Properties predicted by machine learning for real and hypothetical materials:

Formula  Space group  Case  Theory  Defect formation energy [eV]
MgTi₂VO₆  R3  neutral oxygen-site vacancy, μ_O at the O-rich limit  ML-r²SCAN  6.3
CsBePaS₄  Cmme  neutral sulfur-site vacancy, μ_S at the S-rich limit  ML-r²SCAN+rVV10  3.1
Hg₂Be₂ZnTe₅  I4̄m2  neutral mercury-site vacancy, μ_Hg at the Hg-rich limit  ML-r²SCAN+rVV10  1.0
Na₂AgAs  Cmcm  neutral silver-site vacancy, μ_Ag at the Ag-rich limit  ML-r²SCAN+rVV10  1.3
TaRh6Zn5  Cmmm  neutral Ta vacancy, Ta-rich  ML-r²SCAN  4.7
Hf3TiN  Pm-3m  neutral N vacancy, N-rich  ML-r²SCAN  4.3
Sr₄Sb₂O  I4/mmm  neutral oxygen-site vacancy, μ_O at the O-rich limit  ML-r²SCAN+rVV10  6.5
BaPtAu₄  P6̄m2  neutral platinum-site vacancy, μ_Pt at the Pt-rich limit  ML-r²SCAN  0.8
Sr₂Ca₂SiGeO₈  C222  neutral silicon-site vacancy, μ_Si at the Si-rich limit  ML-r²SCAN  13.0
CdZn₃Te₄  P4̄m2  neutral tellurium-site vacancy, μ_Te at the Te-rich limit  ML-r²SCAN+rVV10  2.7
ZnAlAsO  R3m  neutral arsenic-site vacancy, μ_As at the As-rich limit  ML-r²SCAN  2.7
BaAuSi  P2₁3  neutral gold-site vacancy, μ_Au at the Au-rich limit  ML-r²SCAN  2.0